compound; symmetry; case; functional; remark; result
triclinic hafnium zinc indium carbide (Hf10ZnIn3C6); #1; (10-1) slab; ML-DFT-r2SCAN; -; surface energy 1.93 J/m2
Fdd2 Au2O3(110) covered by P3121 GeO2(10-11); -; -; ML-r2SCAN+rVV10 with HSE06 band edges; -; valence offset (film less substrate) -1.55 eV
amorphous magnesium boron oxynitride (B/(Mg+B) = 0.14, N/(N+O) = 0.37); -; -; ML-DFT-r2SCAN; a learned potential made the glass; static dielectric constant 10.1
monolayer MoSSe (Se side down) on Ti2CCl2; -; -; ML-r2SCAN+rVV10; -; unrelaxed work of separation 0.29 J/m²
MgGa2GeO6; R3; neutral O vacancy, O-rich; ML-DFT-r2SCAN; -; formation energy 5.15 eV
monoclinic intermetallic Mg7Ti8In; #11; -; ML-DFT-r2SCAN; -; plasma frequency 1.87 eV
Hf2PdPtGe2; Pm; -; ML-DFT-HSE06; -; estimated band gap 0.87 eV
trigonal ytterbium magnesium antimonide (YbMg2Sb2); #164; (10-10) slab; ML-DFT-r2SCAN; -; adsorption energy of OOH by r2SCAN 1.72 eV
AlAs0.875P0.125/In0.3125Ga0.6875P on GaAs(001); -; -; ML-HSE06 + SOC; this method failed a lab check; hole barrier from the first layer into the second -0.20 eV
Bi2FeSnO6; P21/c; -; ML-DFT-HSE06; -; electronic permittivity 5.52
PdSe; P42/mmc; -; ML-DFT-r2SCAN; -; electron effective mass 0.43 m_e
Tl(0001) bonded to pseudobrookite-structured Ta3N5(110); -; -; ML-r2SCAN+rVV10 with HSE06 band edges; -; electron barrier 0.27 eV
monoclinic Y7In4Co6Sn2Ge; #12; -; ML-DFT-PBEsol; -; resistivity at 300 K 118 μΩ cm
trigonal calcium tin hydride (Ca2SnH6); #164; (10-10) slab, from the bulk band edges; ML-DFT-HSE06; -; ionization potential 3.11 eV
film of Fd-3m C(110) on Fm-3m Pt(111); -; -; ML-r2SCAN+rVV10; this method failed a lab check; work of separation 4.81 J/m²
rhombohedral indium gallium telluride (InGaTe2); #160; antisite Te on the Ga sublattice (TeGa); ML-r2SCAN+rVV10 with HSE06 band edges; further charges may be stable; transition level above valence band (+1/0) 0.18 eV
crystalline Mo3TiN4 on amorphous Al2O3; -; -; ML-DFT-r2SCAN; "a learned potential made the glass; this method failed a lab check"; effective work function 3.62 eV
single-layer GeS contacted by NbS2; -; -; ML-r2SCAN+rVV10; -; unrelaxed work of separation 0.40 J/m²
amorphous titanium silicon oxynitride (Si/(Ti+Si) = 0.37, N/(N+O) = 0.11); -; -; ML-r2SCAN with HSE06's shift; "a learned potential made the glass; this method failed a lab check"; estimated Tauc gap 3.83 eV
monoclinic titanium gallium silicide (Ti8GaSi2); #12; (100) slab; ML-DFT-r2SCAN; -; surface energy 2.00 J/m2
rocksalt gadolinium phosphide; -; -; ML-DFT-r2SCAN; -; resistivity at 300 K 35.0 μΩ cm
film of P4/mmm FePt(001) on F-43m AlAs(110); -; -; ML-r2SCAN+rVV10; this method failed a lab check; work of separation 2.40 J/m²
cubic nickel tin oxide (Ni2SnO4); #227; (111) slab; ML-r2SCAN+U; -; ionization potential 4.76 eV
a-Sb0.16Se0.84; -; -; an ML model of a learned potential; -; density 4.61 g/cm³
KNdS2; R-3m; Zr on Nd's site; ML-r2SCAN+rVV10 with HSE06 band edges; "further charges may be stable; 4f levels left out"; transition level above valence band (+1/0) 2.62 eV
BaSi on top of ZnS(110); -; -; ML-r2SCAN with HSE06 band edges; this method failed a lab check; electron barrier 0.83 eV
orthorhombic intermetallic Mn3Pd2; #71; -; ML-r2SCAN, quasi-harmonic to first order; -; mean linear thermal expansion at 300 K by r2SCAN 13.4 10⁻⁶/K
orthorhombic CaMg2CrMo2O8; #26; -; ML-r2SCAN+U; -; electron effective mass 4.9 m_e
Sr2Ca12ZnSb10; I-42d; -; ML-G0W0 with spin-orbit coupling; -; estimated band gap 1.56 eV
Ca2Pt7Al3; P2/m; (20-1) surface; ML-DFT-r2SCAN; -; surface energy 1.49 J/m2
amorphous SiO2/HfO2 gate stack with 50% Ce–50% Dy oxide dipole layer; -; -; ML-DFT-r2SCAN; "a learned potential made the glass; this method failed a lab check; the HfO2 is largely crystalline"; threshold shift -0.445 V
orthorhombic Ge9Te3Se4S2; #63; -; ML-r2SCAN+rVV10; -; shear modulus 22.5 GPa